Estimates from a network trained on simulations for materials that may not exist:

Calculations on C6H14O4N4S [P21/c] with ML-HSE06 yield an optical permittivity ε_opt of 2.57. With ML-r2SCAN, we obtain for an Ir₃Nb gate electrode on amorphous HfSiO₄ (remark: a learned potential made the glass; this method failed a lab check) a WF_eff of 4.70 eV.